These calculated values have been blurred a little, so none is exact

{"compound": "diamond cubic silicon", "space_group": "Fd-3m", "system": "Bi-Bi pair (Bi(Si)–Bi(Si))", "method": "approximate HSE06", "binding energy (positive if they attract) (Bi_Si(+1) + Bi_Si(+1) → Bi_Si–Bi_Si(+2)) [eV]": -0.69}
{"compound": "α-quartz GeO2", "space_group": "P3121", "system": "Al on Ge's site next to a vacancy of O", "method": "approximate HSE06", "binding energy (positive if they attract) (between neutral defects) [eV]": 1.9}
{"compound": "4H-silicon carbide", "system": "defect pair of S incorporated on the C sublattice and vanadium incorporated on the Si sublattice", "method": "approximate HSE06", "binding energy (positive if they attract) (S_C(+2) + vanadium_Si(-1) → S_C–vanadium_Si(+1)) [eV]": 2.01}
{"compound": "HZO", "space_group": "Pc", "system": "oxygen divacancy (V(O)–V(O)), an ordered alloy", "method": "approximate HSE06", "binding energy (positive if they attract) (v_O(+1) + v_O(+1) → v_O–v_O(+2)) [eV]": 0.02}
{"compound": "β-gallium oxide", "system": "Ca-Ga pair (Ca(Ga)–Ga(i))", "method": "approximate HSE06", "binding energy (positive if they attract) (Ca_Ga(-1) + Ga_i(+1) → Ca_Ga–Ga_i(0)) [eV]": 0.4}
{"compound": "2H-tungsten diselenide", "system": "Mo-H pair (Mo(W)–H(i))", "method": "approximate HSE06", "binding energy (positive if they attract) (Fermi level at the valence band's top) [eV]": 0.38}
{"compound": "baddeleyite-type hafnium oxide", "system": "N-Cu pair (N(O)–Cu(i))", "method": "approximate HSE06", "binding energy (positive if they attract) (N_O(+2) + Cu_i(+2) → N_O–Cu_i(+4)) [eV]": -1}
{"compound": "zinc-blende GaAs", "space_group": "F-43m", "system": "vacancy of As next to a vacancy of Ga", "method": "approximate HSE06", "remark": "v_As can rearrange into a lower defect; v_Ga can rearrange into a lower defect", "binding energy (positive if they attract) (v_As(+1) + v_Ga(-1) → v_As–v_Ga(0)) [eV]": 2.74}